crystal & symmetry & theory & remark & estimated band gap [eV] \\
\hline
spinel Lu$_{2}$MgSe$_{4}$ & - & ML-G0W0 with spin-orbit coupling & - & 2.84 \\
CsLiUF$_{8}$ & P2$_{1}$/m & ML-HSE06 hybrid DFT & - & 4.77 \\
CaPb$_{2}$O$_{2}$(PO$_{4}$)$_{2}$ & P$\bar{6}$ & ML-HSE06 hybrid DFT & - & 2.49 \\
Mg$_{2}$NbRh$_{3}$ & P$\bar{3}$m1 & ML-HSE06 hybrid DFT & - & 0.00 \\
WMoGeO$_{6}$ & P4$_{2}$nm & ML-HSE06 hybrid DFT & - & 1.40 \\
Sr$_{2}$(Se$_{2}$O$_{5}$)(SeO$_{3}$) & P$\bar{1}$ & ML-HSE06 hybrid DFT & - & 4.94 \\
NdMg$_{16}$SbTe$_{7}$O$_{41}$ & Cmcm & ML-HSE06 hybrid DFT & 4f levels left out & 4.39 \\
Sr$_{5}$Bi$_{2}$Te$_{2}$Se$_{6}$ & P$\bar{3}$m1 & ML-HSE06 hybrid DFT & - & 1.38 \\
CaAs$_{2}$Se$_{4}$ & C2 & ML-G0W0 with spin-orbit coupling & - & 1.84 \\
Ga$_{2}$BiTe & P4/mmm & ML-HSE06 hybrid DFT & - & 0.00 \\
triclinic Ni$_{3}$S$_{6}$Tl$_{2}$U & #2 & ML-HSE06 hybrid DFT & - & 1.61 \\
CrNiGeMoO6 & R3 & ML-evGW0 & - & 2.39 \\
YCaSb2C2 & Pm & ML-HSE06 hybrid DFT & - & 0.00 \\
Ni$_{4}$PbTi$_{3}$O$_{12}$ & Im$\bar{3}$m & ML-HSE06 hybrid DFT & - & 2.35 \\
CsFe(CS)3 & Fm-3m & ML-HSE06 hybrid DFT & - & 0.15 \\
CsRbYb$_{2}$P$_{2}$ & P4mm & ML-HSE06 hybrid DFT & - & 1.48 \\
Cs$_{3}$Sr$_{4}$NdTi$_{3}$O$_{13}$ & Cm & ML-GW (G0W0 from r2SCAN) & 4f levels left out & 5.37 \\
Co$_{19}$H$_{15}$F$_{3}$P$_{2}$ & P$\bar{4}$n2 & ML-HSE06 hybrid DFT & - & 0.00 \\
Mg$_{8}$Ni$_{3}$Mn$_{2}$O$_{13}$ & P$\bar{1}$ & ML-HSE06 hybrid DFT & - & 3.87 \\
Mg$_{10}$Si$_{2}$Sn$_{5}$Ge$_{3}$As$_{20}$ & I$\bar{4}$ & ML-DD-RSH-CAM with spin-orbit coupling & - & 1.61 \\
Ag$_{2}$SeS$_{3}$ & Cc & ML-GW (G0W0 from HSE06) & - & 2.53 \\
Tm8H4Se7S & P21 & ML-HSE06 hybrid DFT & 4f levels left out & 0.00 \\
K$_{4}$ZnF$_{4}$ & I4/m & ML-HSE06 hybrid DFT & - & 3.90 \\
Li3CuI4 & I-42m & ML-HSE06 hybrid DFT & - & 4.31 \\